Formula; Space group; System; Method; Formation energy [eV]
LaW2O7; I4/mmm; point defect V_{O}^0, O-rich; ML-DFT-r2SCAN; 5.0
HfBi; Fm-3m; point defect V_{Hf}^0, Hf-rich; ML-DFT-r2SCAN; -0.3
SrGd3AlSi9Pd4; P-6m2; neutral Al vacancy, Al-rich; ML-DFT-r2SCAN; 1.6
HgSe; P3221; point defect V_{Se}^0, Se-rich; ML-r²SCAN+rVV10; 1.5
Nd2Hf2O7; Fd-3m; point defect V_{O}^0, O-rich; ML-DFT-r2SCAN; 6.5
Si2C; P43212; point defect V_{Si}^0, Si-rich; ML-DFT-r2SCAN; 2.8
ScTi5V3C16; Imma; point defect v_{C}^0, C-rich; ML-DFT-r2SCAN; -0.2
MnAlZrO5; Cmc21; point defect V_{O}^0, O-rich; ML-DFT-r2SCAN; 3.9
Mg5Ta4O15; P1; point defect V_{O}^0, O-rich; ML-DFT-r2SCAN; 6.4
Ni3Pt; Pm-3m; point defect V_{Ni}^0, Ni-rich; ML-DFT-r2SCAN; 1.2
HfS2; P42/nmc; neutral S vacancy, S-rich; ML-DFT-r2SCAN; 3.5
SrS; Fm-3m; point defect V_{Sr}^0, Sr-rich; ML-DFT-r2SCAN; 8.1
MgGa2Se4; R-3m; neutral Mg vacancy, Mg-rich; ML-r²SCAN+rVV10; 4.7
Al7Si3N3; P63mc; neutral N vacancy, N-rich; ML-DFT-r2SCAN; 4.1
CuAuBi3; P31; point defect V_{Bi}^0, Bi-rich; ML-DFT-r2SCAN; 0.6
InMo4Te8; P-1; point defect V_{In}^0, In-rich; ML-DFT-r2SCAN; 1.0
NaMg6GaO8; P4/mmm; point defect V_{O}^0, O-rich; ML-DFT-r2SCAN; 5.8
Ga3AlP4; P-43m; point defect V_{P}^0, P-rich; ML-DFT-r2SCAN; 4.3
Sr8PPt2Au4; Fmm2; neutral P vacancy, P-rich; ML-DFT-r2SCAN; 2.7
SiAg4SnSe2O4; Imm2; neutral Ag vacancy, Ag-rich; ML-r²SCAN+rVV10; 0.5
Ba2SnTe3; C2/c; point defect V_{Te}^0, Te-rich; ML-DFT-HSE06; 3.0
SrGa2O4; P63; neutral O vacancy, O-rich; ML-DFT-r2SCAN; 4.2
ThNI; P4/nmm; point defect V_{N}^0, N-rich; ML-DFT-r2SCAN; 4.8
Ra2ZrTiO6; P4mm; neutral Ra vacancy, Ra-rich; ML-DFT-r2SCAN; 9.0
BeCdTe2; I-42d; point defect V_{Be}^0, Be-rich; ML-r²SCAN+rVV10; 2.4
Cd2YSbO6; P21/c; neutral O vacancy, O-rich; ML-DFT-r2SCAN; 4.1
Na5Ni9O16; P2/m; point defect V_{Na}^0, Na-rich; ML-DFT-r2SCAN; 3.1
Mg7CuGe3Te5S6; P21/c; point defect V_{Te}^0, Te-rich; ML-r²SCAN+rVV10; 1.7
CaRhPd2B; P4/mmm; point defect V_{B}^0, B-rich; ML-DFT-r2SCAN; 1.0
Cu3BiSe3; Pnma; point defect V_{Cu}^0, Cu-rich; ML-DFT-r2SCAN; -0.2
Sc9Ir3Sn4; Pm-3m; point defect V_{Sc}^0, Sc-rich; ML-DFT-r2SCAN; 0.6
AlTi4N4; I4/m; point defect V_{N}^0, N-rich; ML-DFT-r2SCAN; 3.4